Machine-learning estimates, not calculations

1. diamond-cubic germanium (Fd-3m), Cu-Na pair (Cu_i–Na_i): surrogate HSE binding energy (positive if they attract) (Cu_i(+1) + Na_i(+1) → Cu_i–Na_i(+2)) -0.13 eV
2. wurtzite AlN (P63mc), interstitial N next to interstitial vanadium (V, which isn't a vacancy): estimated HSE binding energy (positive if they attract) (N_i(0) + vanadium_i(+2) → N_i–vanadium_i(+2)) 2.5 eV
3. diamond cubic Si (Fd-3m), interstitial Cl next to interstitial F: ML-HSE binding energy (positive if they attract) (Fermi level at mid-gap) 0.87 eV
4. HZO (Pc), C-Si pair (CO–SiZr), ordered alloy structure: estimated HSE binding energy (positive if they attract) (C_O(+4) + Si_Zr(0) → C_O–Si_Zr(+4)) 2.94 eV
5. hafnon (hafnium silicate), Ag-Cu pair (AgSi–CuSi): ML-estimated HSE binding energy (positive if they attract) (Ag_Si(-1) + Cu_Si(0) → Ag_Si–Cu_Si(-1)) 0.8 eV
6. monoclinic hafnium oxide, N-Sc pair (NO–ScHf): ML-HSE binding energy (positive if they attract) (between neutral defects) 1.64 eV
7. wurtzite gallium nitride (P63mc), C-W pair (CGa–WGa): ML-HSE binding energy (positive if they attract) (C_Ga(+1) + W_Ga(0) → C_Ga–W_Ga(+1)) 0.78 eV
8. IGZO (P2/m), Nb-S pair (NbIn–SO), ordered alloy structure: surrogate HSE binding energy (positive if they attract) (Nb_In(+2) + S_O(+2) → Nb_In–S_O(+4)) -0.98 eV
9. alpha-quartz germanium dioxide, vacancy-Be pair (V_Ge–Be_i): ML-estimated HSE binding energy (positive if they attract) (between neutral defects) 6.81 eV
10. 4H-silicon carbide (P63mc), O-Sc pair (OC–ScSi): ML-HSE binding energy (positive if they attract) (Fermi level at the valence band's top) 1.94 eV
11. ZB gallium arsenide, C-K pair (C_Ga–K_i): surrogate HSE binding energy (positive if they attract) (between neutral defects) 0.88 eV
12. theta-alumina (C2/m), P-Si pair (PO–SiAl): ML-predicted HSE binding energy (positive if they attract) (P_O(+3) + Si_Al(+1) → P_O–Si_Al(+4)) -1.27 eV
13. low quartz (silica), O-Re pair (OSi–ReSi): surrogate HSE binding energy (positive if they attract) (O_Si(+1) + Re_Si(+2) → O_Si–Re_Si(+3)) -0.28 eV
14. c-boron nitride, defect pair of La at the B position and a vanadium interstitial defect: ML-HSE binding energy (positive if they attract) (La_B(0) + vanadium_i(+2) → La_B–vanadium_i(+2)) 0.95 eV
15. beta-silicon nitride (P63/m), Sc-vacancy pair (ScSi–VN): ML-HSE binding energy (positive if they attract) (Sc_Si(-1) + v_N(-2) → Sc_Si–v_N(-3)) 0.12 eV
16. alpha-tin monoxide, K-Sr pair (KSn–SrSn): ML-HSE binding energy (positive if they attract) (K_Sn(-1) + Sr_Sn(0) + h⁺ → K_Sn–Sr_Sn(0)) 0.23 eV